Output of a DFT surrogate for materials that may not exist (not calculations):

When F$_{12}$Fr$_2$Mg$_4$Sr (space group Ibam) is calculated with ML-DFT-r2SCAN, the mean electron mass is 0.5 m_e.
We ran ML-DFT-r2SCAN on CuSe$_3$Ta (space group Pnma) and found that its mean electron mass is 1.1 m_e.
We ran ML-r2SCAN+rVV10 on C$_{11}$H$_{13}$IN$_2$O$_2$ (space group P2$_1$) and found that its mean electron mass is 6 m_e.
We ran ML-DFT-r2SCAN on HoLiO$_{12}$P$_4$ (space group C2/c) and found that its mean electron mass is 0.5 m_e.